Estimated by a model fitted to DFT

| formula | functional | remark | work of interfacial separation [J m-2] |
|---|---|---|---|
| R32 Ni3Se2(01-12) on P63/mmc AgAlO2(10-10) | estimated r2SCAN+rVV10 | this method failed a lab check: work of separation | 0.4 |